Estimated by a model fitted to DFT

the fcc Pt(100)/orthorhombic PtGe(011) interface was studied in ML-r²SCAN+rVV10, where its work of separation per unit area equals 3.4 J/m².

Within ML-r²SCAN+rVV10, the NaCl-type NdTe(100)/tetragonal ZrS(001) interface is found to have a work of separation per unit area of 0.8 J/m².

the cubic CuCl(110)/cubic AlP(110) interface was studied in ML-r²SCAN+rVV10, where its work of separation per unit area equals 1.4 J/m².

Within ML-r²SCAN+rVV10, Fd-3m YRh2(110) on P-3m1 Co2AlSi2(11-20) is found to have a work of separation per unit area of 3.6 J/m².

Within ML-r²SCAN+rVV10, the chalcopyrite CuInTe2(110)/rhombohedral RbTmS2(10-14) interface is found to have a work of separation per unit area of 0.5 J/m².

the CrB-type TaB(001)/hexagonal Zr(10-11) interface was studied in ML-r²SCAN+rVV10, where its work of separation per unit area equals 4.7 J/m².

Na(110) on B-ended TaB2(0001) (aluminium diboride structure) was studied in ML-r²SCAN+rVV10 (remark: this method has passed no lab check, and failed one on pairs that react), where its interface separation energy equals 1.8 J/m².

Within ML-r²SCAN+rVV10, the body-centered tetragonal In(001)/L12 CuAu3(110) interface is found to have a work of separation per unit area of 2.3 J/m².

P4/mmm FePt(001) on Amm2 KNbO3(100) was studied in ML-r²SCAN+rVV10 (remark: this method failed a lab check: work of separation), where its work of separation per unit area equals 0.1 J/m².

CoAl(110) on Si3N4(10−10) (α-silicon nitride structure) was studied in ML-r²SCAN+rVV10 (remark: this method failed its lab check), where its interface separation energy equals 2.6 J/m².

the fluorite-type DyH2(110)/tetragonal SnO(001) interface was studied in ML-r²SCAN+rVV10 (remark: this method failed a lab check: work of separation), where its work of separation per unit area equals 0.5 J/m².

Within ML-r²SCAN+rVV10, the hexagonal MoN(10-10)/cubic Cu3Au(100) interface is found to have a work of separation per unit area of 3.1 J/m².

Within ML-r²SCAN+rVV10, the hexagonal NbAu2(11-20)/orthorhombic Y3Ge4(001) interface is found to have a work of separation per unit area of 2.6 J/m².

Within ML-r²SCAN+rVV10, I-42d AgAlTe2(101) on Pm-3m SrTiO3(110) is found to have a work of separation per unit area of 1 J/m².

Ru(0001) on Ti-ended Ti3AlC2(0001) (312 MAX structure) was studied in ML-r²SCAN+rVV10 (remark: this method has passed no lab check, and failed one on pairs that react), where its interface separation energy equals 5.5 J/m².

Within ML-r²SCAN+rVV10, C2/m TaAs2(20-1) on Fm-3m Ag(110) is found to have a work of separation per unit area of 1.7 J/m².